NbMn2C2 [R-3m], (01-15) face / ML-r²SCAN / E_vac − EF: 4.06 eV